## Cu₆Zn₂Si (space group C2/m), neutral missing Si atom, Si-rich conditions
ML-r²SCAN results
formation energy: 0.59 eV

## Ca₄Ni₃V(P₂O₇)₄ (space group P1), neutral missing O atom, O-rich conditions
ML-r²SCAN results
formation energy: 4.23 eV

## Na₂BeSiTe₄ (space group I4̄), neutral missing Te atom, Te-rich conditions
ML-r²SCAN+rVV10 results
formation energy: 2.02 eV

## Sc8C5H3 (space group P-4m2), neutral C vacancy, C-rich
ML-r²SCAN results
formation energy: 0.85 eV

## Bi₃AuS₂ (space group P3̄m1), neutral missing S atom, S-rich conditions
ML-r²SCAN results
formation energy: 1.19 eV

## D019 Mg₃Al, neutral missing Al atom, Al-rich conditions
ML-r²SCAN results
formation energy: 0.96 eV

## RbTbSiTe4 (space group Pnma), neutral Si vacancy, Si-rich
ML-r²SCAN+rVV10 results
formation energy: 2.06 eV

## SrBiAgS₃ (space group P2₁/m), neutral missing Bi atom, Bi-rich conditions
ML-r²SCAN+rVV10 results
formation energy: 2.71 eV